Surrogate-model predictions for possibly hypothetical materials:

According to ML-r²SCAN, the (001) surface plane of GaPtY2 (P4/mmm) has an E_ads(H) from r2SCAN of -0.72 eV.